La4PSe3Cl3 (P6_3mc), calculated at 300 K / ML-DFT-r2SCAN / volumetric specific heat at constant volume: 1.39 MJ/(m³ K)
SnBeN2 (Pna2_1), calculated at 300 K / ML-DFT-r2SCAN / volumetric specific heat at constant volume: 2.46 MJ/(m³ K)
Sn2Lu4TeO10 (P4/nmm), calculated at 300 K / ML-DFT-r2SCAN / volumetric specific heat at constant volume: 2.43 MJ/(m³ K)
MoBiO4Cl (P-6m2), calculated at 300 K / ML-DFT-r2SCAN / volumetric specific heat at constant volume: 1.90 MJ/(m³ K)
Na2Si6O13 (C2/m), calculated at 300 K / ML-DFT-r2SCAN / volumetric specific heat at constant volume: 2.21 MJ/(m³ K)
melilite-type Be2La2GeO7, calculated at 300 K / ML-DFT-r2SCAN / volumetric specific heat at constant volume: 2.42 MJ/(m³ K)
MnHCO3 (P21/c), at 300 K / ML-r2SCAN+U / volumetric specific heat at constant volume: 2.43 MJ/(m³ K)
GdY15O24 (C2), at 300 K / ML-DFT-r2SCAN / volumetric specific heat at constant volume: 2.24 MJ/(m³ K)
Ni7Ti2CaO15 (R-3), calculated at 300 K / ML-r2SCAN+U / volumetric specific heat at constant volume: 3.04 MJ/(m³ K)
Cd3Lu2O6 (Pnnm), calculated at 300 K / ML-DFT-r2SCAN / volumetric specific heat at constant volume: 2.45 MJ/(m³ K)
cobalt gallate (Fd-3m), calculated at 300 K / ML-DFT-r2SCAN / volumetric specific heat at constant volume: 3.05 MJ/(m³ K)
Ca6P4RuC3 (P-1), at 300 K / ML-DFT-r2SCAN / volumetric specific heat at constant volume: 1.70 MJ/(m³ K)
samarium orthovanadate (C2/c), calculated at 300 K / ML-DFT-r2SCAN / volumetric specific heat at constant volume: 2.43 MJ/(m³ K)
Zn3HgS4 (I-42m), calculated at 300 K / ML-r2SCAN+rVV10 / volumetric specific heat at constant volume: 1.81 MJ/(m³ K)
TiFeScSrO6 (R3), calculated at 300 K / ML-r2SCAN+U / volumetric specific heat at constant volume: 2.77 MJ/(m³ K)
RaSnOTe (Pnma), at 300 K / ML-r2SCAN+rVV10 / volumetric specific heat at constant volume: 1.33 MJ/(m³ K)
SrCaTe6W3Se4 (C2/c), calculated at 300 K / ML-r2SCAN+rVV10 / volumetric specific heat at constant volume: 1.29 MJ/(m³ K)
erniggliite (SnTl2As2S6), calculated at 300 K / ML-r2SCAN+rVV10 / volumetric specific heat at constant volume: 1.52 MJ/(m³ K)
MgGeB2O6 (P-1), calculated at 300 K / ML-r2SCAN+U / volumetric specific heat at constant volume: 2.80 MJ/(m³ K)
CaSrO2 (P3_121), calculated at 300 K / ML-DFT-r2SCAN / volumetric specific heat at constant volume: 2.03 MJ/(m³ K)
Ba6La4Tl2Te3O22 (P-1), at 300 K / ML-DFT-r2SCAN / volumetric specific heat at constant volume: 2.08 MJ/(m³ K)
GaTbSr2S5 (P2_1/m), calculated at 300 K / ML-DFT-r2SCAN / volumetric specific heat at constant volume: 1.57 MJ/(m³ K)
Ga3LaCaO7 (Cmm2), calculated at 300 K / ML-DFT-r2SCAN / volumetric specific heat at constant volume: 2.33 MJ/(m³ K)
KHgP (P63/mmc), at 300 K / ML-DFT-r2SCAN / volumetric specific heat at constant volume: 1.42 MJ/(m³ K)
Zn7AlMg5HO14 (P3m1), calculated at 300 K / ML-DFT-r2SCAN / volumetric specific heat at constant volume: 2.90 MJ/(m³ K)
Sr2La2O5 (Pnma), at 300 K / ML-DFT-r2SCAN / volumetric specific heat at constant volume: 2.01 MJ/(m³ K)
Bi2TbO4I (P3), calculated at 300 K / ML-DFT-r2SCAN / volumetric specific heat at constant volume: 1.90 MJ/(m³ K)
CNbO4 (C2/c), calculated at 300 K / ML-DFT-r2SCAN / volumetric specific heat at constant volume: 2.14 MJ/(m³ K)
Co2BaS3 (Cmcm), calculated at 300 K / ML-r2SCAN+rVV10 / volumetric specific heat at constant volume: 1.72 MJ/(m³ K)
CdPtB2O6 (R-3), calculated at 300 K / ML-DFT-r2SCAN / volumetric specific heat at constant volume: 2.53 MJ/(m³ K)
InMgDy3S7 (P6_3), calculated at 300 K / ML-DFT-r2SCAN / volumetric specific heat at constant volume: 1.78 MJ/(m³ K)
AgZnGaSe3 (Cm), at 300 K / ML-r2SCAN+rVV10 / volumetric specific heat at constant volume: 1.65 MJ/(m³ K)